These calculated values have been blurred a little, so none is exact

| crystal | case | theory | remark | transition level ε(5+/3+) measured from the VBM [eV] |
|---|---|---|---|---|
| m-hafnia | Sn(Hf)-N(i) pair | approximate HSE | Sn_Hf–N_i(+5) may not be converged | 0.32 |